Machine-learning estimates, not calculations

surrogate r²SCAN+rVV10 run on P-6m2 WN(10-10) on Pnma PtSi(011) finished: work per unit area to separate the interface into two free surfaces = 1.34 J m-2
surrogate r²SCAN+rVV10 run on Im-3m Mo(100) on F-43m SiC(110) (remark: this method failed a lab check: work of separation) finished: work per unit area to separate the interface into two free surfaces = 4.03 J m-2
surrogate r²SCAN+rVV10 run on P4/mmm TiAl(001) on Fm-3m PbSe(111) (remark: this method failed a lab check: work of separation) finished: work per unit area to separate the interface into two free surfaces = 3.19 J m-2
surrogate r²SCAN+rVV10 run on hexagonal MoTe2(0001) with a NaI(100) overlayer finished: work per unit area to separate the interface into two free surfaces = 0.24 J m-2
surrogate r²SCAN+rVV10 run on Cmcm Fe3Al2Si4(010) on Fm-3m RbH(110) (remark: this method failed a lab check: work of separation) finished: work per unit area to separate the interface into two free surfaces = 0.94 J m-2
surrogate r²SCAN+rVV10 run on AlInP2(112) [zincblende (110)] with a W2B(001) overlayer (remark: this method failed a lab check: work of separation) finished: work per unit area to separate the interface into two free surfaces = 3.42 J m-2
surrogate r²SCAN+rVV10 run on F-43m GaSb(100) on P3121 BaZnO2(10-12) finished: work per unit area to separate the interface into two free surfaces = 1.25 J m-2
surrogate r²SCAN+rVV10 run on Pd2Si(11-21) with an YPd3(111) overlayer finished: work per unit area to separate the interface into two free surfaces = 3.19 J m-2
surrogate r²SCAN+rVV10 run on C2/m Hf2Te(100) on I-42m Cu2HgGeS4(110) (remark: this method failed a lab check: work of separation) finished: work per unit area to separate the interface into two free surfaces = 1.45 J m-2
surrogate r²SCAN+rVV10 run on Ba5Sb4(201) with an AuZn(110) overlayer (remark: this method failed a lab check: work of separation) finished: work per unit area to separate the interface into two free surfaces = 1.52 J m-2
surrogate r²SCAN+rVV10 run on Pb(100) with an YbIn(111) overlayer finished: work per unit area to separate the interface into two free surfaces = 1.31 J m-2
surrogate r²SCAN+rVV10 run on PdHg(101) with a Co2Si(001) overlayer finished: work per unit area to separate the interface into two free surfaces = 2.78 J m-2
surrogate r²SCAN+rVV10 run on Ca(111) with a HfMo2(111) overlayer finished: work per unit area to separate the interface into two free surfaces = 2.46 J m-2
surrogate r²SCAN+rVV10 run on Mo3B2(100) with a Pt2Si(100) overlayer finished: work per unit area to separate the interface into two free surfaces = 3.9 J m-2
surrogate r²SCAN+rVV10 run on Ni3S2(01-12) with a TmAu(110) overlayer finished: work per unit area to separate the interface into two free surfaces = 2.9 J m-2
surrogate r²SCAN+rVV10 run on CdTe(110) with a Pd2Ge(10-10) overlayer (remark: this method failed a lab check: work of separation) finished: work per unit area to separate the interface into two free surfaces = 1.26 J m-2
surrogate r²SCAN+rVV10 run on Mg(0001) with a WC(10-10) overlayer finished: work per unit area to separate the interface into two free surfaces = 2.75 J m-2
surrogate r²SCAN+rVV10 run on Ti2InN(0001) with a LaPb3(111) overlayer finished: work per unit area to separate the interface into two free surfaces = 2.77 J m-2
surrogate r²SCAN+rVV10 run on K2SnCl6(110) with a GaAs(110) overlayer finished: work per unit area to separate the interface into two free surfaces = 0.29 J m-2
surrogate r²SCAN+rVV10 run on ScAlO3(001) with a cubic C(100) overlayer finished: work per unit area to separate the interface into two free surfaces = 2.61 J m-2
surrogate r²SCAN+rVV10 run on P63/mmc Hf(10-11) on P63/mmc V2GaC(0001) finished: work per unit area to separate the interface into two free surfaces = 4.41 J m-2
surrogate r²SCAN+rVV10 run on ZrTe(11-20) with a LuS(100) overlayer finished: work per unit area to separate the interface into two free surfaces = 1.45 J m-2
surrogate r²SCAN+rVV10 run on AcOBr(001) with a ScB2(10-11) overlayer (remark: this method failed a lab check: work of separation) finished: work per unit area to separate the interface into two free surfaces = 0.37 J m-2
surrogate r²SCAN+rVV10 run on fcc Co(100) with a RuB2(100) overlayer finished: work per unit area to separate the interface into two free surfaces = 4.02 J m-2
surrogate r²SCAN+rVV10 run on TlF3(010) with a Mo3B2(100) overlayer (remark: this method failed a lab check: work of separation) finished: work per unit area to separate the interface into two free surfaces = 4.71 J m-2
surrogate r²SCAN+rVV10 run on Rb2PtCl6(100) with a Ga3PO7(11-20) overlayer finished: work per unit area to separate the interface into two free surfaces = 0.45 J m-2
surrogate r²SCAN+rVV10 run on cubic GeTe(110) with an AlO2H(100) overlayer finished: work per unit area to separate the interface into two free surfaces = 0.38 J m-2
surrogate r²SCAN+rVV10 run on Cmcm SrSn(010) on P-6m2 LiPd(10-11) finished: work per unit area to separate the interface into two free surfaces = 1.2 J m-2
surrogate r²SCAN+rVV10 run on Ba3W2O9(01-12) with a K(110) overlayer (remark: this method failed a lab check: work of separation) finished: work per unit area to separate the interface into two free surfaces = 0.61 J m-2
surrogate r²SCAN+rVV10 run on Sn(100) with a MnPt(001) overlayer finished: work per unit area to separate the interface into two free surfaces = 2.78 J m-2
surrogate r²SCAN+rVV10 run on Tb2O2Te(101) with a Nd2O2S(0001) overlayer finished: work per unit area to separate the interface into two free surfaces = 0.96 J m-2
surrogate r²SCAN+rVV10 run on Sr3Sn2O7(100) with a BaSnO3(100) overlayer finished: work per unit area to separate the interface into two free surfaces = 2.93 J m-2